Approximate values: calculated results with some random noise added.

The approximate r²SCAN number for the E(−/0) - E_VBM of In vacancy in zinc-blende InP (F-43m) (remark: v_In(0) can rearrange into a lower defect; the host may rearrange around v_In(0); v_In can rearrange into a lower defect) is about 0.7 eV.
Note that the approximate r²SCAN E(0/+) - E_VBM for a lattice vacancy next to a hydrogen interstitial in Ge (remark: at or just beyond a band edge in HSE06) is about -0.1 eV.
Note that the approximate r²SCAN E(2−/0) - E_VBM for sodium on the calcium site next to a hydrogen interstitial in fluorite CaF2 is about 5.37 eV.
Density functional theory with approximate r²SCAN puts the E(0/2+) - E_VBM for beryllium on the indium site next to oxygen on the phosphorus site in InP at about 0.1 eV.
Method: approximate HSE06; property: E(3−/−) - E_VBM; structure: a germanium vacancy next to a hydrogen interstitial in α-quartz GeO2 (remark: v_Ge–H_i(-3) may not be converged; v_Ge–H_i can rearrange into a lower defect); value: about 4.0 eV.
The approximate HSE06 prediction for the E(−/0) - E_VBM of tantalum on the hafnium site in o-HfO2 (Pca2_1) is about 5.87 eV.
Approximate PBE0 E(2−/−) - E_VBM for yttrium on the hafnium site next to yttrium on the hafnium site in zircon-type HfSiO4: about 1.76 eV.
For carbon on the nitrogen site next to titanium on the aluminum site in AlN (remark: C_N–Ti_Al(+4) may not be converged), the E(+/4+) - E_VBM at the approximate r²SCAN level of theory is about -0.62 eV.
For Cl on O's site next to La on Zr's site in monoclinic ZrO2 (P21/c), the E(2+/4+) - E_VBM at the approximate HSE06 level of theory is 0.37 eV.
Turning to interstitial oxygen next to interstitial oxygen in InGaZnO4 (P2/m, compositionally ordered alloy), the approximate r²SCAN E(2−/0) - E_VBM amounts to about 1.8 eV.
If approximate PBE0 is used for indium on the hafnium site next to magnesium on the hafnium site in monoclinic HfO2 (P2_1/c) (remark: the host may rearrange around In_Hf–Mg_Hf(+1); the host may rearrange around In_Hf–Mg_Hf(0)), the resulting E(0/+) - E_VBM is about 0.88 eV.
Method: approximate HSE06; property: E(+/3+) - E_VBM; structure: phosphorus on the silicon site next to an oxygen vacancy in hafnon (HfSiO4); value: 2.65 eV.
